| compound | space group | system | method | result |
|---|---|---|---|---|
| (1 1 0)-oriented Zn2MnGe surface | Fm-3m, cubic | - | ML-RPBE | E_ads(S) from RPBE -1.0 eV |
| (1 -1 0)-oriented Co2NiGe2O7 surface | P-1, triclinic | - | ML-r²SCAN | ΔE_H* (r2SCAN) -0.1 eV |
| (0 1 1)-oriented VPt14Si surface | Pmmm, orthorhombic | - | an ML model of the study of adsorption in HSE06+D4 (starting from r²SCAN's structures) | HSE06-D4 adsorption energy of OH -0.7 eV |
| (0001)-oriented Zr4CAs3 surface | R-3m, rhombohedral | - | ML-r²SCAN | ΔE_O* (r2SCAN) -2.2 eV |
| (10-14)-oriented Ti2Co5Al3 surface | R-3m, rhombohedral | - | ML-r²SCAN | ΔE_S* (r2SCAN) -3.2 eV |
| (3 1 -2)-oriented Sr3Hg2Ge2Sb3P3 surface | Cm, monoclinic | - | an ML model of the study of adsorption in HSE06+D4 (starting from r²SCAN's structures) | S adsorption energy (HSE06+D4) -1.0 eV |
| (1 0 0)-oriented ZnCr4S8 surface | F-43m, cubic | - | an ML model of the study of adsorption in HSE06+D4 (starting from r²SCAN's structures) | H adsorption energy (HSE06+D4) -0.4 eV |
| (2 0 1)-oriented Mg5In5Ag4 surface | Cmm2, orthorhombic | - | ML-r²SCAN | *CO adsorption energy ΔE from r2SCAN -0.5 eV |
| (21-31)-oriented Ba3Al4Fe5Si6 surface | P-62m, hexagonal | - | ML-RPBE | E_ads(H) from RPBE -0.5 eV |
| (1 1 -1)-oriented La4RhGe surface | C2/c, monoclinic | - | ML-r²SCAN | ΔE_O* (r2SCAN) -3.4 eV |
| (10-12)-oriented La3YAl6Ga6Tc2 surface | P-31m, trigonal | - | ML-RPBE | OH adsorption energy (RPBE) -1.3 eV |
| (1 1 1)-oriented ScZrPt6 surface | P4/mmm, tetragonal | - | ML-r²SCAN | ΔE_O* (r2SCAN) -0.2 eV |
| Ca6NaSiO2 | Fm-3m | (551) surface | ML-RPBE | E_ads(N) from RPBE -1.2 eV |
| (0 0 1)-oriented Sc7Br12 surface | P-1, triclinic | - | ML-RPBE | E_ads(H) from RPBE -0.2 eV |
| (1 1 0)-oriented PdPtZn2 surface | Fm-3m, cubic | - | ML-RPBE | E_ads(S) from RPBE -0.8 eV |
| (0 0 1)-oriented Mo5V2 surface | I4/mmm, tetragonal | - | ML-r²SCAN | *NH3 adsorption energy ΔE from r2SCAN -1.0 eV |
| V2Ni7 | C2/m | (20-1) surface | ML-r²SCAN | ΔE_H* (r2SCAN) -0.9 eV |
| (0 0 1)-oriented Zr2Mg7Au surface | Amm2, orthorhombic | - | ML-r²SCAN | *CO adsorption energy ΔE from r2SCAN -1.4 eV |
| (0001)-oriented LuAlSeS2 surface | R3m, rhombohedral | - | ML-RPBE | E_ads(H) from RPBE 1.8 eV |
| (1 1 0)-oriented TiPd2 surface | I4_1/amd, tetragonal | - | an ML model of the study of adsorption in HSE06+D4 (starting from r²SCAN's structures) | HSE06-D4 adsorption energy of H2O -0.9 eV |
| ZrNbBi3 | Cmcm | (010) surface | ML-r²SCAN | *OH adsorption energy ΔE from r2SCAN -0.6 eV |
| (0 0 1)-oriented NiZnGe surface | P4/nmm, tetragonal | - | ML-RPBE | E_ads(O) from RPBE 0.7 eV |
| (1 0 0)-oriented CoInGe surface | P2_1/m, monoclinic | - | ML-r²SCAN | ΔE_H* (r2SCAN) 0.0 eV |
| (0 0 1)-oriented KCr3O7 surface | C2/m, monoclinic | - | an ML model of the study of adsorption in HSE06+D4 (starting from r²SCAN's structures) | S adsorption energy (HSE06+D4) 0.9 eV |